cubic Sr3PbO4 (I-43m) by ML-r2SCANh => electronic permittivity 4.37
RbMgSiTe3 (C2/m) by ML-r2SCAN meta-GGA => electronic permittivity by r2SCAN 5.63
KNaCdTe2 (R3m) by ML-r2SCAN and r2SCAN+rVV10 => electronic permittivity 5.50
rhombohedral SrRh2Se4 (R-3m) by ML-HSE06 hybrid DFT => electronic permittivity 11.9